Estimates from a network trained on simulations for possibly hypothetical materials:

ML-r2SCAN+rVV10 with HSE06 band edges predicts that a WSe₂ (0001)/Ta₃N₅ (001) stack has a band offset VBM(WSe₂) − VBM(Ta₃N₅) of -0.19 eV.